In place of calculations or measurements, all entries below give a machine-learned model's estimate of what the named method would yield. Some random noise has been added.

If ML-predicted r2SCAN is used for a single Sn atom replacing Si in the interfacial region of amorphous Zr0.9Al0.1O1.95/Si(001) (remark: an idealized interface; a learned potential made the glass), the resulting best-site segregation energy is about -0.3 eV.
ML-predicted HSE06 predicts the neutral-interstitial binding energy for a single Ag interstitial held at a single Al2V defect in germanium to be 3.1 eV.
In this work, the segregation energy per atom (most stable interface position minus a position inside the semiconductor) for the Hf2Pd/Si(001) interface with a single P atom replacing Si (remark: an idealized interface) at the ML-predicted r2SCAN level is about -1.2 eV.
Result for a complex of the N-on-O substitution and an extra Zr atom between lattice sites at nearest-neighbour separation in SiO2, ML-predicted HSE06 level, binding energy (drop in energy from two distant neutral defects to one neutral pair): 6.46 eV.
We report the ML-predicted r2SCAN relaxed separation work (lower of the values for leaving the impurity on the film or on the substrate) for a film of Ga(010) on rutile-type MgF2(100) with 14.3 B atoms per square nanometre at the interface (remark: not checked against measurements) as 0.2 J/m2.
For a system consisting of an extra Zr atom between lattice sites at the buried interface of RuO2 (rutile type)-covered Si(110) (remark: an idealized interface), the ML-predicted r2SCAN segregation energy (best interface site versus semiconductor bulk, negative values favour pile-up) is -3.8 eV.
For Bi(0001) on Al-ended V2AlC(0001) (211 MAX structure) with 2.6 N atoms per square nanometre where the two meet (remark: not checked against measurements), the work of separation expected from ML-predicted r2SCAN is about 0.2 J/m².
Modelling a complex of one N atom in an interstitial position and Sr on a host lattice site at nearest-neighbour separation in Ge with ML-predicted HSE06, one finds that the binding energy (cost of moving the two defects far apart, all species neutral) is 2.03 eV.
For a pair of adjacent defects in SiGe, ordered as zinc blende (the real alloy is random) comprising interstitial Fe and substitutional F on the Si site (remark: all defects neutral), we find the ML-predicted HSE06 pair binding energy to be 2.3 eV.
In the case of a complex of the Se-on-O substitution and Cl occupying one O site at nearest-neighbour separation in fluorite CeO2, the binding energy (energy released when two neutral defects form a neutral pair) from ML-predicted HSE06 is 0.2 eV.
Q: What is the ML-predicted r2SCAN interface segregation energy (referenced to the dopant inside the semiconductor, negative if the best interface site attracts it) for one Ru atom in an interstitial position at the interface of Si(001) with an overlayer of amorphous Al2Ti2O7 (remark: an idealized interface; a learned potential made the glass)? A: about 0.2 eV.
For the neutral-state binding energy of HfSiO4 (I41/amd) with the Nb-on-Si substitution sitting right next to substitutional As on the O site, ML-predicted HSE06 yields 4.3 eV.
